Surrogate-model predictions

{"formula": "P-3m1 Ag2F(10-10) deposited on I-42m Zr3GeO8(101)", "xc": "ML-estimated r²SCAN+rVV10", "remark": "this method failed a lab check: work of separation", "work of separation [J/m²]": 1.6}
{"formula": "R-3c LaAlO3(0001) deposited on Pnma BaI2(001)", "xc": "ML-estimated r²SCAN+rVV10", "work of separation [J/m²]": 0.9}
{"formula": "Pm-3m TiRe(100) deposited on Im-3m Ta(110)", "xc": "ML-estimated r²SCAN+rVV10", "work of separation [J/m²]": 5.8}
{"formula": "P6422 TaSi2(10-11) deposited on I4/mmm La2O2Te(101)", "xc": "ML-estimated r²SCAN+rVV10", "remark": "this method failed a lab check: work of separation", "work of separation [J/m²]": 0.9}
{"formula": "Fm-3m Pt(110) deposited on P63/mcm Sc5Ge3(0001)", "xc": "ML-estimated r²SCAN+rVV10", "work of separation [J/m²]": 5.7}
{"formula": "Pnma BaH2(001) deposited on Amm2 La4O4Se3(100)", "xc": "ML-estimated r²SCAN+rVV10", "work of separation [J/m²]": 0.7}
{"formula": "Fm-3m LaMg3(100) on Pnma CoB(001)", "xc": "ML-estimated r²SCAN+rVV10", "work of separation [J/m²]": 3.2}
{"formula": "Fd-3m HfMo2(100) on Fm-3m Ir(111)", "xc": "ML-estimated r²SCAN+rVV10", "work of separation [J/m²]": 5.5}
{"formula": "P6/mmm VB2(10-11) deposited on R-3m BaGeF6(01-12)", "xc": "ML-estimated r²SCAN+rVV10", "remark": "this method failed a lab check: work of separation", "work of separation [J/m²]": 0.7}
{"formula": "P63mc GaN(10-10) deposited on P4/nmm SnO(001)", "xc": "ML-estimated r²SCAN+rVV10", "work of separation [J/m²]": 0.6}
{"formula": "Fm-3m NbC(100) deposited on Fm-3m TiC(100)", "xc": "ML-estimated r²SCAN+rVV10", "work of separation [J/m²]": 4}
{"formula": "Pm-3m MgPd(110) deposited on I-4 Ni3P(101)", "xc": "ML-estimated r²SCAN+rVV10", "work of separation [J/m²]": 2.7}